Surrogate-model predictions for materials that may not exist (not simulated directly)

We ran ML-r2SCAN on cubic Y12MnFe3 (Pm-3m, cubic) and found that its plasma frequency is 1.7 eV.

We ran ML-r²SCAN+rVV10 on R-3m Ti5Al2C3(0001) on P42/mnm TiO2(110) (remark: this method failed a lab check) and found that its work of separation is 3.2 J/m².

We ran ML-HSE06 on the (100) facet of tetragonal ZnCo4S5 (I-4m2, tetragonal) (from the bulk band edges) and found that its ionization energy is 6.6 eV.

When trigonal Pb2TiO3 (P-3, trigonal) is calculated with ML-r²SCAN+U, the predicted band gap is 0.0 eV.

We ran ML-PBEsol on the (101) facet of tetragonal CaYAuIn (P4mm, tetragonal) and found that its work function is 3.3 eV.

We ran ML-r²SCAN+rVV10, quasi-harmonic to first order on monoclinic Si3AsP2 (C2/m, monoclinic) and found that its mean linear thermal expansion at 300 K by r2SCAN is 6 10⁻⁶/K.

When trigonal Ac4OsCI2 (P-3m1, trigonal) is calculated with ML-LDA, the bulk modulus is 48 GPa.

When Pt/V site exchange in monoclinic VTe8PdPt2 (C2/m, monoclinic) (charge: 0) is calculated with ML-r2SCAN, the energy to exchange two nearby atoms is 1.0 eV.